A fitted model's guesses for real and hypothetical materials (not first-principles results):

According to ML-r²SCAN+rVV10, the potassium lutetium beryllium selenide KLuBeSe$_{3}$ (Pmmn) has a bulk modulus of 36.1 GPa.